Estimates from a network trained on simulations for materials that may not exist

1. La4SiBiSe2 (P2/m): ML-r2SCAN shear modulus 35.7 GPa
2. amorphous SiO<sub>2</sub>/HfO<sub>2</sub> interface modified by an oxide layer of 75 at.% Be and 25 at.% Ti on a cation basis: ML-r2SCAN (remark: a learned potential made the glass; this method failed a lab check; the HfO2 is largely crystalline) V<sub>th</sub> shift 0.117 V
3. Nb<sub>2</sub>Cr<sub>3</sub>Si<sub>3</sub> (Amm2): ML-r2SCAN predicted band-gap energy 0.00 eV
4. VGe2 on AlGaAs2(001): ML-r²SCAN with HSE06 band edges (remark: this method failed a lab check) E<sub>c</sub> − E<sub>F</sub> at the interface 0.94 eV
5. GaP(110)/Rh interface: ML-r2SCAN energy per unit interface area -0.99 J m-2
6. non-crystalline Sn–Zn–Ge–O (23.2 at.% Sn, 10.3 at.% Zn, 3.3 at.% Ge and 63.2 at.% O): ML-r²SCAN with HSE06's shift (remark: a learned potential made the glass; this method failed a lab check) predicted optical band gap (Tauc) 2.27 eV
7. Ca2TeO5 (P21/c), Ca vacancy: ML-r²SCAN with HSE06 band edges (remark: further charges may be stable) ε(1-/0) − E<sub>v</sub> 1.35 eV
8. Cmcm Fe3Al2Si4(010) on P-4m2 MgZnTe2(112) [zincblende (110)]: ML-r²SCAN+rVV10 with HSE06 band edges (remark: this method failed a lab check) E<sub>c</sub> − E<sub>F</sub> at the interface 1.02 eV